Machine-learning estimates, not calculations

## C-terminated Ti₃AlC(111)–platinum(111) interface
ML-predicted r²SCAN+rVV10 results
remark: this method has passed no lab check, and failed one on pairs that react
work of separation: 5.2 J/m2